# Output of a DFT surrogate for known or invented materials (not calculations)

We ran ML-DFT-r2SCAN on ScVO<sub>2</sub>(SeO<sub>3</sub>)<sub>2</sub> in P2<sub>1</sub>/m and found that its enthalpy of formation is -1.96 eV per atom.
We ran ML-DFT-r2SCAN on NaBaHfNbO<sub>6</sub>(100) surface in F-43m and found that its γ<sub>surf</sub> is 1.15 J/m².
When a-Si<sub>27.9</sub>Ta<sub>3.8</sub>Y<sub>2.8</sub>O<sub>57.7</sub>N<sub>7.9</sub> is calculated with ML-DFT-r2SCAN (remark: a learned potential made the glass), the formation energy per atom is -2.70 eV per atom.
When Pm-3m YAg(110) on P63/mmc SrIn2P2(0001) is calculated with ML-r2SCAN+rVV10 (remark: this method failed a lab check), the work of interfacial separation is 2.14 J/m².
When BL ZnI<sub>2</sub> is calculated with ML-r2SCAN+rVV10 (remark: this method failed a lab check), the interlayer separation energy is 0.189 J/m².
When the MgTe<sub>0.0625</sub>Se<sub>0.9375</sub>/Ga<sub>0.125</sub>In<sub>0.875</sub>As interface, coherently strained to (001)-oriented GaAs is calculated with ML-HSE06 + SOC (remark: this method failed a lab check), the conduction band step from MgSe<sub>0.9375</sub>Te<sub>0.0625</sub> to In<sub>0.875</sub>Ga<sub>0.125</sub>As is -1.00 eV.
We ran ML-r2SCAN+rVV10 on a-Se-Ge-Te (33 at.% Ge and 25 at.% Te, balance Se) (remark: a learned potential made the glass) and found that its density ρ is 4.70 g/cm3.
When amorphous Ge24P66Te10 is calculated with ML-r2SCAN+rVV10 (remark: a learned potential made the glass), the elastic modulus (E) is 40.3 GPa.
When Sc<sub>4</sub>HfAs<sub>5</sub> in Immm is calculated with ML-DFT-r2SCAN, the enthalpy of formation is -1.52 eV per atom.
When Ca<sub>4</sub>La<sub>4</sub>NiP<sub>8</sub>Pd<sub>7</sub> in P-3m1 is calculated with ML-DFT-r2SCAN, the bulk modulus is 96 GPa.
When Ba<sub>5</sub>Zn<sub>3</sub>InNi<sub>2</sub>Pt<sub>3</sub> in P2/c is calculated with ML-DFT-r2SCAN, the enthalpy of formation is -0.52 eV per atom.
We ran ML-r2SCAN with HSE06 band edges on a vacancy on the O sublattice in La<sub>11</sub>O<sub>15</sub>N in P1 (remark: further charges may be stable) and found that its trap level E<sub>t</sub> − E<sub>v</sub> (+1/0) is 3.03 eV.
When ScTi<sub>3</sub>Nb<sub>12</sub> in Cmce is calculated with ML-DFT-r2SCAN, the estimated E<sub>gap</sub> is 0.00 eV.
We ran ML-r2SCAN+rVV10 on Ga<sub>4</sub>N<sub>2</sub>S<sub>3</sub> in C2/c and found that its bulk modulus is 67 GPa.
When a-AlC (mass density 2.539 g cm⁻³) is calculated with ML-DFT-r2SCAN (remark: a learned potential made the glass), the zero-frequency dielectric constant is 14.3.
We ran ML-r2SCAN0 on Ca<sub>2</sub>TiO<sub>4</sub> in I4/mmm and found that its static k value is 73.
When the (10-1) surface of Sr3CaTa2O9 in P21/c is calculated with ML-DFT-r2SCAN, the valence band maximum below the vacuum level is 5.61 eV.
When amorphous titanium gallium zirconium oxide (Ti<sub>0.62</sub>Ga<sub>0.24</sub>Zr<sub>0.14</sub>O<sub>1.88</sub>) is calculated with ML-DFT-r2SCAN (remark: a learned potential made the glass), the zero-frequency dielectric constant is 24.0.
When monolayer MoS2 on Cu(100) is calculated with ML-r2SCAN+rVV10, the unrelaxed W<sub>sep</sub> is 1.12 J/m².
When SrCaNb<sub>2</sub>Zn<sub>2</sub>Bi<sub>2</sub>O<sub>12</sub>(1-20) surface in P-1 is calculated with ML-DFT-r2SCAN, the γ<sub>surf</sub> is 0.87 J/m².
We ran ML-r2SCAN+rVV10 on a-(Si<sub>0.71</sub>Zr<sub>0.23</sub>Ti<sub>0.06</sub>)O<sub>2</sub> (remark: a learned potential made the glass) and found that its density ρ is 2.90 g/cm3.
When Ca<sub>3</sub>Al<sub>5</sub>Zn<sub>10</sub>Ir<sub>6</sub> in P-1 is calculated with ML-DFT-r2SCAN, the plasma frequency is 3.36 eV.
We ran ML-DFT-r2SCAN on Zn<sub>5</sub>O<sub>6</sub> in Imm2 and found that its static k value is 9.3.
We ran ML-DFT-r2SCAN on Nb<sub>2</sub>Al<sub>3</sub>Zn(21-30) surface in P6<sub>3</sub>/mmc and found that its γ<sub>surf</sub> is 1.97 J/m².